Output of a DFT surrogate for materials that may not exist:

Within ML-r2SCAN meta-GGA, P2RuIrIn (space group No. 44) is found to have a formation energy with spin-orbit coupling of -0.41 eV/atom.